Predictions of a model fitted to DFT for possibly hypothetical materials.

| crystal | space group | system | method | work function φ [eV] |
|---|---|---|---|---|
| TaMnRhPt | Pmmm | (011) surface | ML-r²SCAN | 4.3 |